Estimated by a model fitted to DFT

Crystal, Method, Remark, Ideal work of separation [J/m^2]
P6/mmm ScB2(10-11) on C2/m Ga4GeO8(20-1), ML-r2SCAN+rVV10, this method failed a lab check: work of separation, 1.06